Surrogate-model predictions

With ML-predicted r2SCAN+rVV10, we obtain for Pnnm PtO2(100) on I4/mmm Rb2CaH4(001) a separation work of 0.52 J/m².

With ML-predicted r2SCAN+rVV10, we obtain for PbS (100) [Fm-3m] covered by Zr<sub>2</sub>Ni (101) [I4/mcm] (remark: this method failed a lab check: work of separation) a separation work of 2.51 J/m².

With ML-predicted r2SCAN+rVV10, we obtain for Cmcm NiB(010) on P-3m1 Hf2N2S(01-11) (remark: this method failed a lab check: work of separation) a separation work of 1.21 J/m².

With ML-predicted r2SCAN+rVV10, we obtain for P6/mmm MgB2(10-11) on P212121 ZnO2H2(010) (remark: this method failed a lab check: work of separation) a separation work of 1.64 J/m².

Calculations on Pm-3m ScPt3(100) on P63mc BeO(11-20) with ML-predicted r2SCAN+rVV10 (remark: this method failed a lab check: work of separation) yield a separation work of 1 J/m².

Calculations on Sn (101) [I4<sub>1</sub>/amd] covered by Mo (110) [Im-3m] with ML-predicted r2SCAN+rVV10 yield a separation work of 3 J/m².

Calculations on BiGaO<sub>3</sub> (001) [Pcca] covered by Nb<sub>3</sub>Se<sub>4</sub> (10-10) [P6<sub>3</sub>/m] with ML-predicted r2SCAN+rVV10 (remark: this method failed a lab check: work of separation) yield a separation work of 0.96 J/m².

Calculations on CuAu (101) [P4/mmm] covered by TiSi (001) [Pnma] with ML-predicted r2SCAN+rVV10 yield a separation work of 2.79 J/m².

With ML-predicted r2SCAN+rVV10, we obtain for Im-3m Ta(100) on Fm-3m Cu(111) a separation work of 3.62 J/m².

With ML-predicted r2SCAN+rVV10, we obtain for SnSe<sub>2</sub> (0001) [P-3m1] covered by RhSi (111) [P2<sub>1</sub>3] (remark: this method failed a lab check: work of separation) a separation work of 1.6 J/m².

Calculations on CuAl<sub>2</sub> (110) [I4/mcm] covered by FePd (101) [P4/mmm] with ML-predicted r2SCAN+rVV10 yield a separation work of 3.65 J/m².

With ML-predicted r2SCAN+rVV10, we obtain for P63/mmc Hf(10-11) on P4/mbm Hf3Si2(110) a separation work of 4.63 J/m².

Calculations on YCuO<sub>2</sub> (11-22) [P6<sub>3</sub>/mmc] covered by Ba<sub>2</sub>Nb<sub>5</sub>O<sub>9</sub> (001) [P4/mmm] with ML-predicted r2SCAN+rVV10 (remark: this method failed a lab check: work of separation) yield a separation work of 1.86 J/m².

With ML-predicted r2SCAN+rVV10, we obtain for LaPO<sub>4</sub> (010) covered by AgMg (110) (remark: this method failed a lab check: a work of adhesion's change between two substrates) an ideal work of separation (W<sub>sep</sub>) of 0.57 J/m².

Calculations on P-3m1 Ge2Sb2Te5(0001) on R-3m B(01-12) with ML-predicted r2SCAN+rVV10 yield a separation work of 2.07 J/m².

With ML-predicted r2SCAN+rVV10, we obtain for Ag<sub>2</sub>BaGeS<sub>4</sub> (001) [I-42m] covered by PbSe (100) [Fm-3m] a separation work of 0.39 J/m².

Calculations on Fm-3m Pt(100) on P-3m1 La2O3(0001) with ML-predicted r2SCAN+rVV10 (remark: this method failed a lab check: work of separation) yield a separation work of 1.55 J/m².

Calculations on ZnGa<sub>2</sub>S<sub>4</sub> (100) [I-4] covered by Rh<sub>2</sub>O<sub>3</sub> (010) [Pbcn] with ML-predicted r2SCAN+rVV10 yield a separation work of 1.23 J/m².

Calculations on R-3m SrSn2As2(0001) on R-3 BaSnF6(11-20) with ML-predicted r2SCAN+rVV10 (remark: this method failed a lab check: work of separation) yield a separation work of 0.28 J/m².

With ML-predicted r2SCAN+rVV10, we obtain for Na (100) [Im-3m] covered by TbTe (100) [Fm-3m] a separation work of 0.59 J/m².

With ML-predicted r2SCAN+rVV10, we obtain for HfO<sub>2</sub> (001) [P4<sub>2</sub>/nmc] covered by Cu (111) [Fm-3m] (remark: this method failed a lab check: work of separation) a separation work of 0.87 J/m².

With ML-predicted r2SCAN+rVV10, we obtain for Ba<sub>2</sub>In<sub>2</sub>O<sub>5</sub> (100) [Ima2] covered by MnSb (10-10) [P6<sub>3</sub>/mmc] (remark: this method failed a lab check: work of separation) a separation work of 2.32 J/m².

With ML-predicted r2SCAN+rVV10, we obtain for Pm-3m CuAu3(100) on Pm-3m BaSnO3(100) (remark: this method failed a lab check: work of separation) a separation work of 1.63 J/m².

With ML-predicted r2SCAN+rVV10, we obtain for Al<sub>4</sub>CO<sub>4</sub> (110) [Cmc2<sub>1</sub>] covered by Cd (0001) [P6<sub>3</sub>/mmc] (remark: this method failed a lab check: work of separation) a separation work of 0.46 J/m².

With ML-predicted r2SCAN+rVV10, we obtain for BaMg<sub>2</sub>Bi<sub>2</sub> (10-11) [P-3m1] covered by CaZn<sub>2</sub>P<sub>2</sub> (10-11) [P-3m1] a separation work of 0.69 J/m².

Calculations on Pm-3m LaMg(100) on R-3m NaHoS2(10-14) with ML-predicted r2SCAN+rVV10 (remark: this method failed a lab check: work of separation) yield a separation work of 1.38 J/m².

With ML-predicted r2SCAN+rVV10, we obtain for K<sub>2</sub>SnCl<sub>6</sub> (100) [Fm-3m] covered by SrO (100) [Fm-3m] a separation work of 0.29 J/m².

Calculations on GaAs (111)A [F-43m] covered by Pt<sub>2</sub>Te<sub>3</sub> (0001) [R-3m] with ML-predicted r2SCAN+rVV10 (remark: this method failed a lab check: work of separation) yield a separation work of 0.56 J/m².

With ML-predicted r2SCAN+rVV10, we obtain for Pt<sub>3</sub>Si (110) [C2/m] covered by Ti<sub>2</sub>GaN (0001) [P6<sub>3</sub>/mmc] a separation work of 5.34 J/m².

Calculations on CaSO<sub>4</sub> (001) [Cmcm] covered by Co (110) [Fm-3m] with ML-predicted r2SCAN+rVV10 (remark: this method failed a lab check: work of separation) yield a separation work of 0.58 J/m².

With ML-predicted r2SCAN+rVV10, we obtain for ScVO<sub>4</sub> (100) [I4<sub>1</sub>/amd] covered by RbAlF<sub>4</sub> (100) [P4/mbm] a separation work of 0.73 J/m².

With ML-predicted r2SCAN+rVV10, we obtain for WC (11-20) [P-6m2] covered by Pd (111) [Fm-3m] a separation work of 4.52 J/m².